Crystal & Space group & Case & Method & Remark & Result \\
\hline
Ca3SrCl8 & R-3m & - & ML-HSE06 & - & predicted band gap 6.39 eV \\
Ca$_{2}$MgCO$_{5}$ & #166 & - & ML-r2SCAN & - & predicted band gap 4.74 eV \\
Am$_{4}$CrOZr$_{6}$ & #31 & (010) surface plane & ML-r2SCAN & - & surface energy 1.29 J/m2 \\
junction between In$_{0.375}$Ga$_{0.625}$As$_{0.1875}$P$_{0.8125}$ and Al$_{0.375}$Ga$_{0.625}$As$_{0.375}$P$_{0.625}$ on GaAs(001) & - & - & ML-HSE06+SOC & this method failed a lab check & conduction band offset of Al$_{0.375}$Ga$_{0.625}$As$_{0.375}$P$_{0.625}$ with respect to In$_{0.375}$Ga$_{0.625}$As$_{0.1875}$P$_{0.8125}$ 0.00 eV \\